Properties predicted by machine learning for materials that may not exist (not first-principles results):

When SnMgAs2 (space group I-42d) is calculated with ML-vdW-DF3-opt2, the predicted Eg is 0.48 eV.